Machine-learning estimates, not calculations

ML-predicted r2SCAN+rVV10 run on orthorhombic Sr2Ge(100) covered by body-centered cubic Li(100) (remark: this method failed a lab check: work of separation) finished: interfacial work of separation = 0.85 J m-2